Zr3Ac4O12 (No. 2), (10-4) slab
functional: an ML model of the study of adsorption in HSE06+D4 (starting from r2SCAN's structures)
E_ads(F) from HSE06+D4: 0.70 eV

Al2Nb2Ta2BaO14 (No. 2)
functional: ML-r²SCAN
electron band mass: 2.9 m_0

Si(100)–Lu5Si3 interface, with Al segregated at the interface
functional: ML-r2SCAN with HSE06 band edges
remark: this method failed a lab check
Schottky barrier height for electrons: 0.21 eV

Au3SnS6 (No. 148)
functional: ML-r²SCAN
incompressibility: 36.4 GPa